Machine-learning estimates, not calculations

| Formula | Theory | Remark | W_sep [J/m²] |
|---|---|---|---|
| HoTe(100) on top of TiPtGe(100) | estimated r2SCAN+rVV10 | this method failed a lab check: work of separation | 1.99 |